Surrogate-model predictions for materials that may not exist (not calculations).

Task: estimate the ML-DFT-r2SCAN result for Sr2GeO4 [P21/c].
Answer: estimated band gap 4.51 eV

Q: What does ML-r²SCAN+rVV10 give for amorphous In26Te13Se61 (remark: a learned potential made the glass)?
A: The formation energy is -0.35 eV/atom.

Q: What does ML-r²SCAN with HSE06 band edges give for fluorine incorporated on the oxygen sublattice in C<sub>10</sub>H<sub>20</sub>N<sub>4</sub>O<sub>3</sub> [P-1, triclinic] (growth conditions most conducive to defect formation) (remark: further charges may be stable)?
A: The formation energy with Fermi level in mid gap is 1.77 eV.

Task: estimate the ML-DFT-HSE06 result for Cs2PbTe2 [P-1].
Answer: estimated band gap 1.82 eV

Q: What does ML-r²SCAN with HSE06's shift give for a-Bi<sub>2</sub>O<sub>3</sub>-ZrO<sub>2</sub>-TeO<sub>2</sub> (molar ratio 37:49.3:13.7) (remark: a learned potential made the glass; this method failed a lab check)?
A: The estimated Tauc gap is 3.50 eV.

Task: estimate the ML-r²SCAN+U result for BeFeSiO4 [R-3] (remark: without LO-TO splitting).
Answer: highest zone-center phonon 1029 cm⁻¹

Q: What does ML-DFT-r2SCAN give for Ti at infinite dilution in Zr [P6/mmm, hexagonal]?
A: The heat of solution from its element is 0.26 eV.

Q: What does ML-DFT-r2SCAN give for a crystalline Os<sub>3</sub>Ni gate on zirconia (remark: a learned potential made the glass)?
A: The unrelaxed work of separation is 1.72 J/m².

Q: What does ML-HSE06 + SOC give for an aluminum antimonide/InGaAs (In fraction 0.9375) heterostructure on Zn<sub>0.5625</sub>Cd<sub>0.4375</sub>S(001) (remark: this method failed a lab check)?
A: The hole barrier from the first layer into the second is 0.39 eV.

Q: What does ML-DFT-r2SCAN give for amorphous Ni73W20Mo7 (remark: a learned potential made the glass)?
A: The density is 12.05 g/cm³.

Task: estimate the ML-DFT-r2SCAN result for a MoNi<sub>4</sub>/cadmium selenide (10-10) Schottky contact.
Answer: interface energy 1.17 J/m²

Q: What does ML-r²SCAN+rVV10 give for monolayer MoSSe (S side down) on NbS2?
A: The unrelaxed work of separation is 0.34 J/m².